Estimates, from a fitted model

# ML-estimated characteristic Debye temperature [kelvin]; ML-estimated volume per atom [Å³]; ML-estimated nanoindentation hardness [GPa]; ML-estimated linear thermal expansion coefficient [×10⁻⁶ K⁻¹]; ML-estimated formation enthalpy [eV per atom]
F2 157 15.15 0.52 44.1 -0.22
intermetallic LaGa2Rh3 389 17.29 7.7 10.0 -0.82
ytterbium tin phosphide (YbSnP) 242 23.4 3.4 13.4 -0.94
thallium telluride (Tl5Te4) 105 32.2 0.8 19.8 -0.24
niobium ruthenium silicide (NbRuSi) 365 14.56 11 7.9 -0.70
intermetallic EuIr2K2 145 29.8 1.5 23.7 -0.03
Fm-3m Na0.95Cs0.05Cl 294 23.4 0.19 40.5 -2.14
intermetallic Mn0.99Ti0.01 426 12.29 6.4 21.9 -0.08
BaMg(GeO3)2 409 13.81 6.5 9.4 -2.57
Fe4NGe3 385 12.23 7.2 15.1 -0.13
CaCo0.985As2Rh0.1Ni0.785 275 16.87 4.5 15.8 -0.67
Zr4Ge6Co7 445 14.36 10 10.1 -0.66
Al67Mn20.2W12.8 445 14.50 6.8 12.7 -0.21
S7As4 198 23.6 0.35 27.4 -0.16
rubidium iron antimonide (RbFe2Sb2) 196 25.4 2.5 25.4 -0.21
CaGa2As2 312 22.8 4.9 12.4 -0.74